# Learned estimates of DFT results for real and hypothetical materials

formula & symmetry & system & theory & remark & result \\
\hline
Ge$_{0.3125}$Si$_{0.6875}$–Ga$_{0.5625}$In$_{0.4375}$P heterointerface grown on Sn(001) & - & - & ML-HSE06 + SOC & this method failed a lab check & barrier height for electrons going from Si$_{0.6875}$Ge$_{0.3125}$ to In$_{0.4375}$Ga$_{0.5625}$P 0.58 eV \\
La$_{2}$Eu$_{6}$Ga$_{3}$BiO$_{18}$ & P2$_{1}$/c & gallium–bismuth anti-site defect pair, charge: 0 & ML-r2SCAN+U & - & swap energy ΔE$_{swap}$ for two nearby atoms 1.13 eV \\